A fitted model's guesses for known or invented materials (not simulated directly)

We ran ML-r2SCAN on Y2MgPd3As4 (R-3c) and found that its free-carrier plasma frequency is 3.2 eV.
When Mn6RhAl (Amm2) is calculated with ML-r2SCAN, the free-carrier plasma frequency is 2.9 eV.